Cd$_{2}$SnO$_{2}$ (cadmium tin oxide) (I4/mmm) by ML-DFT-r2SCAN -> bulk modulus B$_{0}$ 59 GPa
a-Ga–Sb–Te (16 at.% Ga, 23 at.% Sb and 61 at.% Te) by ML-DFT-HSE06 (remark: a learned potential made the glass) -> estimated electronic gap not counting tail states 1.38 eV
YHf$_{4}$H$_{3}$ (yttrium hafnium hydride) (P6$_{3}$/mmc) by ML-DFT-r2SCAN -> unscreened plasma frequency ω$_{p}$ from the r²SCAN functional 2.79 eV
MgZr$_{2}$GePd$_{4}$ (P4/mmm) by ML-DFT-r2SCAN -> intrinsic resistivity at 300 K 58 μΩ cm
rhodium ditelluride/1L palladium disulfide junction by ML-r2SCAN+rVV10 -> unrelaxed work of separation W$_{sep}$ 0.32 J/m^2
MnIrAs (manganese iridium arsenide) (P-1) by ML-DFT-r2SCAN -> estimated bandgap energy 0.00 eV
SrCrNiAs$_{2}$ (strontium chromium nickel arsenide) (I-4m2) by ML-DFT-r2SCAN -> elastic shear modulus 28.0 GPa
BiGaO$_{3}$/lead titanate, (001) orientation, at the in-plane lattice constant of KTaO$_{3}$ by an ML model of a dielectric-dependent hybrid with spin–orbit coupling (remark: this method failed a lab check) -> CBO (PbTiO$_{3}$ − BiGaO$_{3}$) -0.38 eV
Ca$_{5}$GeP$_{2}$ (Pbcm), phosphorus interstitial by ML-r2SCAN with HSE06 band edges (remark: further charges may be stable) -> (1-/0) level relative to the valence band maximum 0.38 eV
AgCu$_{3}$I$_{4}$ (silver copper iodide) (R3m), (11-20) face, from the bulk band edges by ML-DFT-HSE06 -> IP 5.69 eV
In0.3125Ga0.6875As0.4375P0.5625/In0.0625Al0.9375P on GaAs(001) by ML-HSE06 with spin–orbit coupling (remark: this method failed a lab check) -> VBO (In$_{0.3125}$Ga$_{0.6875}$As$_{0.4375}$P$_{0.5625}$ − In$_{0.0625}$Al$_{0.9375}$P) 0.65 eV
Cd$_{2}$P$_{2}$Se$_{6}$(001) slab (C2/m) by ML-DFT-r2SCAN -> IP 5.99 eV
a-TeSiON (26.5 at.% Te, 11.9 at.% Si, 31.4 at.% O and 30.2 at.% N) by ML-r2SCAN+rVV10 (remark: a learned potential made the glass) -> Young modulus 57 GPa
a-BaCaON (35 at.% Ba, 16.5 at.% Ca, 42.7 at.% O and 5.8 at.% N) by ML-DFT-r2SCAN (remark: a learned potential made the glass) -> static relative permittivity 18.2
Na2UO2(P2O7) (Pna21) by ML-DFT-r2SCAN -> m$_{h}$* 10.1 m_0
β-Al0.25In0.25Ga1.5O3/β-In0.25Ga1.75O3 on β-Al0.25Ga1.75O3(−201) by an ML model of a dielectric-dependent hybrid with spin–orbit coupling (remark: this method failed a lab check) -> VBO (β-Al$_{0.25}$In$_{0.25}$Ga$_{1.5}$O$_{3}$ − β-In$_{0.25}$Ga$_{1.75}$O$_{3}$) -0.02 eV
Ta$_{3}$N$_{5}$ (tantalum nitride) (Cmcm), manganese at the nitrogen position by ML-DD-RSH-CAM (remark: further charges may be stable) -> (0/1+) level relative to the valence band maximum 1.97 eV
Ag$_{2}$CdSnSeS$_{3}$ (Cm), carbon at the selenium position by ML-r2SCAN+rVV10 with HSE06 band edges (remark: further charges may be stable) -> (1-/0) level relative to the valence band maximum 0.85 eV
Mg(HSO$_{4}$)$_{2}$ (P2$_{1}$/c), single H ↔ S site swap, charge: 0 by ML-r2SCAN+U -> swap energy ΔE$_{swap}$ for two nearby atoms 4.03 eV
MgV$_{5}$O$_{8}$ (magnesium vanadium oxide) (Pmm2) by ML-r2SCAN+U and HSE06 -> high-frequency dielectric constant 6.22
Zr3SiO8 (I-42m) by ML-DFT-HSE06 -> static relative permittivity 21.1
LaRu4Be4 (P42/n), neutral La vacancy, La-rich by ML-DFT-r2SCAN -> E$_{form}$ 4.55 eV
amorphous silicon barium boron oxide (Ba/(Si+Ba+B) = 0.24, B/(Si+Ba+B) = 0.12) by ML-r2SCAN+rVV10 (remark: a learned potential made the glass) -> Young modulus 49.9 GPa
Cu-Fe compound Cu$_{13}$Fe$_{2}$ (P-1) by ML-DFT-r2SCAN -> estimated bandgap energy 0.00 eV